# A fitted model's guesses (not calculations)

ML-r2SCAN predicts that Sc6Sb21C7 (space group #69) has a plasma frequency of 2.8 eV.

ML-r2SCAN predicts that FeCuGa4 (space group #12) has a plasma frequency of 3.5 eV.